{"compound": "cubic Li2AgSb(110) grown on ε-GaSe(0001)", "method": "ML-r2SCAN+rVV10 with HSE06 band edges", "ΔE_v (Li2AgSb relative to GaSe) [eV]": 2.1}
{"compound": "rhombohedral ScBO3(10-14) grown on rhombohedral YOF(0001)", "method": "ML-r2SCAN+rVV10 with HSE06 band edges", "ΔE_v (ScBO3 relative to YOF) [eV]": -0.2}